Machine-learning estimates for possibly hypothetical materials (not calculations).

ML-r²SCAN on a learned potential's paths run on NbAgBMo in #141, B vacancy hopping, path: the easiest finished: migration barrier = 2.35 eV
ML-r²SCAN on a learned potential's paths run on Hf2InN in P63/mmc, N migration by the vacancy mechanism, path: the easiest finished: migration barrier = 3.30 eV
ML-r²SCAN on a learned potential's paths run on Al18Cd11Mo2O44 in Imm2, Cd migration by the interstitial mechanism, charge: 2, path: the easiest finished: migration barrier = 0.53 eV
ML-r²SCAN+rVV10 on a learned potential's paths run on TiNb2Se6 in #12, Se vacancy hopping, path: the easiest finished: migration barrier = 1.14 eV
ML-HSE06 on a learned potential's paths run on Ba3Mg3Pd2P4 in #189, Ba vacancy hopping, ion charge: 2, path: the easiest finished: migration barrier = 1.05 eV
ML-r²SCAN+rVV10 on a learned potential's paths run on Li9Ta2NbTe4S8 in #11, interstitial S diffusion, path: the easiest finished: migration barrier = 0.61 eV
ML-r²SCAN+rVV10 on a learned potential's paths run on BaTbAgSe3 in #164, interstitial Ag diffusion, ion charge: 1, path: the easiest finished: migration barrier = 0.51 eV
ML-r²SCAN on a learned potential's paths run on MgZnSeS in #160, interstitial S diffusion, path: the easiest finished: migration barrier = 0.49 eV